Rough figures, taken from calculations and perturbed at random

We ran approximate HSE06 on nitrogen at an oxygen site paired with a missing oxygen atom in hexagonal La2O3 [P-3m1] (remark: a level of N_O–v_O may be missing) and found that its thermodynamic charge transition level (+2/+1) from the valence band is 1.94 eV.
When Y occupying one Hf site immediately neighbouring the Si_Hf substitutional defect in monoclinic HfO2 is calculated with approximate HSE06 (remark: some electrons of Si_Hf–Y_Hf(-2) may be the host's own; some electrons of Si_Hf–Y_Hf(-3) may be the host's own), the thermodynamic charge transition level (-2/-3) from the valence band is 5.58 eV.